- a-Ge23.2Mg7.7Al5.9O63.1: ML-r²SCAN (remark: a learned potential made the glass) ΔEf -2.40 eV/atom
- a-Ta16.1Si13.5Mg7.9O37.5N25: ML-r²SCAN (remark: a learned potential made the glass) ΔEf -2.11 eV/atom
- a-Si27.6Al6.9O65.5: ML-r²SCAN (remark: a learned potential made the glass) ΔEf -2.93 eV/atom
- amorphous Ta84Ga16 oxide: ML-r²SCAN (remark: a learned potential made the glass) ΔEf -2.78 eV/atom
- a-GaGe (atomic ratio Ga:Ge = 46:54): ML-r2SCAN+D3 (remark: a learned potential made the glass) ΔEf -0.32 eV/atom
- a-SiSbSe (atomic ratio Si:Sb:Se = 20:15:65): ML-r2SCAN+D3 (remark: a learned potential made the glass) ΔEf -0.33 eV/atom
- a-GeTeSe (atomic ratio Ge:Te:Se = 22:36:42): ML-r2SCAN+D3 (remark: a learned potential made the glass) ΔEf -0.05 eV/atom
- a-Si25.2Ti8.3Al4.1O40.5N21.8: ML-r²SCAN (remark: a learned potential made the glass) ΔEf -2.23 eV/atom
- amorphous La45Y28Sb27 oxide: ML-r²SCAN (remark: a learned potential made the glass) ΔEf -3.09 eV/atom
- a-GeSiSb (atomic ratio Ge:Si:Sb = 35:48:17): ML-r2SCAN+D3 (remark: a learned potential made the glass) ΔEf -0.19 eV/atom
- a-Al20.5Mg12.7Si7.8O59: ML-r²SCAN (remark: a learned potential made the glass) ΔEf -3.02 eV/atom
- amorphous As51Mg49 oxide: ML-r²SCAN (remark: a learned potential made the glass) ΔEf -2.39 eV/atom
- a-GeTeS (atomic ratio Ge:Te:S = 15:16:69): ML-r2SCAN+D3 (remark: a learned potential made the glass) ΔEf -0.06 eV/atom
- a-AsSbTeSe (atomic ratio As:Sb:Te:Se = 19:13:21:47): ML-r2SCAN+D3 (remark: a learned potential made the glass) ΔEf -0.02 eV/atom
- a-SiSbTeSe (atomic ratio Si:Sb:Te:Se = 21:20:55:4): ML-r2SCAN+D3 (remark: a learned potential made the glass) ΔEf -0.01 eV/atom
- amorphous Mg66Sc34 oxide: ML-r²SCAN (remark: a learned potential made the glass) ΔEf -3.04 eV/atom
- melt-quenched amorphous S38Si34Sb28: ML-r2SCAN+D3 (remark: a learned potential made the glass) ΔEf -0.24 eV/atom
- amorphous Al45Y31S24 oxynitride with 11% N: ML-r²SCAN (remark: a learned potential made the glass) ΔEf -2.99 eV/atom
- a-GeSiTeSe (atomic ratio Ge:Si:Te:Se = 21:13:51:15): ML-r2SCAN+D3 (remark: a learned potential made the glass) ΔEf -0.03 eV/atom
- a-Si14.5Al13.4Ta6.6O65.5: ML-r²SCAN (remark: a learned potential made the glass) ΔEf -2.98 eV/atom
- a-SiSe (atomic ratio Si:Se = 21:79): ML-r2SCAN+D3 (remark: a learned potential made the glass) ΔEf -0.22 eV/atom
- amorphous Sc55Al23La22 oxynitride with 40% N: ML-r²SCAN (remark: a learned potential made the glass) ΔEf -2.59 eV/atom
- a-AsSe (atomic ratio As:Se = 36:64): ML-r2SCAN+D3 (remark: a learned potential made the glass) ΔEf -0.01 eV/atom
- a-GeSiAsSe (atomic ratio Ge:Si:As:Se = 23:11:31:35): ML-r2SCAN+D3 (remark: a learned potential made the glass) ΔEf -0.08 eV/atom
- a-AsTe3: ML-r2SCAN+D3 (remark: a learned potential made the glass) ΔEf 0.12 eV/atom
- amorphous Al55Ta24Mg21 oxide: ML-r²SCAN (remark: a learned potential made the glass) ΔEf -3.04 eV/atom
- amorphous Ge11Sb9Ga9Se71: ML-r2SCAN+D3 (remark: a learned potential made the glass) ΔEf -0.21 eV/atom
- a-Si24.1Ti13O40.3N22.6: ML-r²SCAN (remark: a learned potential made the glass) ΔEf -2.20 eV/atom
- a-Al21.6Mg8.1Ta6.2Si2.7O61.4: ML-r²SCAN (remark: a learned potential made the glass) ΔEf -3.04 eV/atom
- amorphous Ge28Ga13As6Se21Te32: ML-r2SCAN+D3 (remark: a learned potential made the glass) ΔEf -0.12 eV/atom
- a-Mg23.7Ga16.1La4.9O55.3: ML-r²SCAN (remark: a learned potential made the glass) ΔEf -2.68 eV/atom
- a-Si20.8Al14.6Y3.1O47.9N13.5: ML-r²SCAN (remark: a learned potential made the glass) ΔEf -2.59 eV/atom